These calculated values have been blurred a little, so none is exact.

Estimated free energy of grain boundary segregation for Tl in Ru at 450 K (approximate DFT (r2SCAN)): about -1.1 eV.
The approximate DFT (r2SCAN) free energy of grain boundary segregation for Ba in W at 450 K is -2.98 eV.
Based on approximate DFT (r2SCAN), the free energy of grain boundary segregation for the Co(Mn) alloy at 400 K is estimated at about -0.20 eV.
The free energy of grain boundary segregation for the Ir(Co) alloy at 500 K, according to approximate DFT (r2SCAN), is -0.26 eV.
The short answer is that the approximate DFT (r2SCAN) free energy of grain boundary segregation for the Ir(Ta) alloy at 650 K is about -0.09 eV.
Evaluating the free energy of grain boundary segregation for Y in Al at 600 K with approximate DFT (r2SCAN) gives -0.90 eV.
[approximate DFT (r2SCAN)] The free energy of grain boundary segregation for Sb in hcp Co at 600 K is -0.4 eV.
Approximate DFT (r2SCAN) free energy of grain boundary segregation for Zr in Cu at 500 K: -1.18 eV.
Using approximate DFT (r2SCAN), we find that the free energy of grain boundary segregation for the Pt(Ti) alloy at 500 K is about 0.10 eV.
For the free energy of grain boundary segregation for Cl in Cu at 650 K, the approximate DFT (r2SCAN) value is -0.97 eV.
For reference, the approximate DFT (r2SCAN) free energy of grain boundary segregation for the Cu(Ca) alloy at 550 K is about -1.22 eV.
With approximate DFT (r2SCAN), the free energy of grain boundary segregation for the Ir(Pt) alloy at 450 K is -0.45 eV.
The approximate DFT (r2SCAN) free energy of grain boundary segregation for Au alloyed with Te (T = 700 K) is about -0.5 eV.
Approximate DFT (r2SCAN) | the Ag(Mg) alloy at 750 K | free energy of grain boundary segregation | about 0.1 eV
If you need the free energy of grain boundary segregation for the Rh(Nb) alloy at 650 K, approximate DFT (r2SCAN) gives -0.33 eV.
Evaluating the free energy of grain boundary segregation for the Mo(Au) alloy at 750 K with approximate DFT (r2SCAN) gives -1.07 eV.
Method: approximate DFT (r2SCAN); property: free energy of grain boundary segregation; structure: B in Cu at 500 K; value: about -1.43 eV.
